ML-r2SCAN predicts that crystalline VW on amorphous ZrO2 (remark: a learned potential made the glass; this method failed a lab check) has a gate electrode EWF of 3.83 eV.
ML-r2SCAN predicts that Se3CoSn (Pm-3m) has a bulk modulus of 73 GPa.